{"formula": "Nd4O9P2", "sg": "Pbam, No. 55", "xc": "ML-r2SCAN shifted to the HSE06 gap", "refractive index at long wavelengths": 1.94}
{"formula": "Ba2Ca3V2Cr7O24", "sg": "P2/c", "xc": "ML-r2SCAN shifted to the HSE06 gap", "refractive index at long wavelengths": 2.36}
{"formula": "Gd7Ti8O26 (gadolinium titanium oxide)", "sg": "P1, No. 1", "xc": "ML-r2SCAN+U shifted to the HSE06 gap", "refractive index at long wavelengths": 2.20}
{"formula": "Sr2GdSbO6", "sg": "P21/c", "xc": "ML-r2SCAN shifted to the HSE06 gap", "refractive index at long wavelengths": 1.88}
{"formula": "AsGaHK", "sg": "P3m1, No. 156", "xc": "ML-r2SCAN shifted to the HSE06 gap", "refractive index at long wavelengths": 2.57}
{"formula": "BaBiClO2", "sg": "P21/m, No. 11", "xc": "ML-r2SCAN shifted to the HSE06 gap with spin–orbit coupling", "refractive index at long wavelengths": 1.95}
{"formula": "As6I3La15N10O20", "sg": "Cm, No. 8", "xc": "ML-r2SCAN shifted to the HSE06 gap", "refractive index at long wavelengths": 2.15}
{"formula": "Cl8H2KNp", "sg": "C2/m, No. 12", "xc": "ML-r2SCAN+rVV10 shifted to the HSE06 gap", "refractive index at long wavelengths": 1.74}
{"formula": "CaO4Te", "sg": "P6422, No. 181", "xc": "ML-r2SCAN shifted to the HSE06 gap", "refractive index at long wavelengths": 1.76}
{"formula": "Cl2F2Fr2Hg", "sg": "I4/mmm, No. 139", "xc": "ML-r2SCAN+rVV10 shifted to the HSE06 gap", "refractive index at long wavelengths": 1.73}
{"formula": "Sc3In5O12 (scandium indium oxide)", "sg": "Ia-3d, No. 230", "xc": "ML-r2SCAN shifted to the HSE06 gap", "refractive index at long wavelengths": 2.03}
{"formula": "CaYGe2O8", "sg": "P-1", "xc": "ML-r2SCAN+U shifted to the HSE06 gap", "refractive index at long wavelengths": 1.75}
{"formula": "Cr4Mo4O13 (chromium molybdenum oxide)", "sg": "P-1, No. 2", "xc": "ML-r2SCAN+U shifted to the HSE06 gap", "refractive index at long wavelengths": 2.60}
{"formula": "Ge4BiH5C6O9", "sg": "Cm, No. 8", "xc": "ML-r2SCAN+rVV10 shifted to the HSE06 gap", "refractive index at long wavelengths": 1.84}
{"formula": "RbLaIn4I8 (rubidium lanthanum indium iodide)", "sg": "I-4, No. 82", "xc": "ML-r2SCAN shifted to the HSE06 gap with spin–orbit coupling", "refractive index at long wavelengths": 2.40}
{"formula": "CuNpCl6 (copper neptunium chloride)", "sg": "C2, No. 5", "xc": "ML-r2SCAN+rVV10 shifted to the HSE06 gap", "refractive index at long wavelengths": 1.97}
{"formula": "Ca2Cd2Cl14In2Sr", "sg": "Cmc21, No. 36", "xc": "ML-r2SCAN+rVV10 shifted to the HSE06 gap", "refractive index at long wavelengths": 1.84}
{"formula": "C2CoO6Sr", "sg": "R-3, No. 148", "xc": "ML-r2SCAN shifted to the HSE06 gap", "refractive index at long wavelengths": 1.68}
{"formula": "TlSb2 (thallium antimonide)", "sg": "P21/c, No. 14", "xc": "ML-r2SCAN+rVV10 shifted to the HSE06 gap", "refractive index at long wavelengths": 4.68}
{"formula": "TlV5S7 (thallium vanadium sulfide)", "sg": "P21/m, No. 11", "xc": "ML-r2SCAN shifted to the HSE06 gap", "refractive index at long wavelengths": 3.53}
{"formula": "NiS2 (nickel sulfide)", "sg": "Pnnm, No. 58", "xc": "ML-r2SCAN shifted to the HSE06 gap", "refractive index at long wavelengths": 3.15}
{"formula": "Ca2Al2O5 (calcium aluminum oxide)", "sg": "P2/c, No. 13", "xc": "ML-r2SCAN+U shifted to the HSE06 gap", "refractive index at long wavelengths": 1.70}
{"formula": "RbNaTl2I4", "sg": "P2/m", "xc": "ML-r2SCAN+rVV10 shifted to the HSE06 gap", "refractive index at long wavelengths": 2.05}
{"formula": "K3O6Sb2Y", "sg": "P-3m1, No. 164", "xc": "ML-r2SCAN shifted to the HSE06 gap", "refractive index at long wavelengths": 1.86}